Ca₂BrCl₃ in C2/m, no. 12 | ML-DD-r²SCANH with spin-orbit coupling | predicted VBM–CBM gap: 8.2 eV
actinium chloride in P6₃/m, no. 176, Hf_Ac | ML-r²SCAN+rVV10 with HSE06 band edges (remark: further charges may be stable) | (0/+1) donor level above the valence band: 3.9 eV
Ca₂La₂Ru(113) surface in P4/mmm, no. 123 | ML-r2SCAN | adsorption energy E_ads of H at the r2SCAN level: -0.9 eV
sodium monophosphide in P2₁2₁2₁, no. 19, Ge_P | ML-r²SCAN with HSE06 band edges (remark: further charges may be stable) | (0/+1) donor level above the valence band: 0.2 eV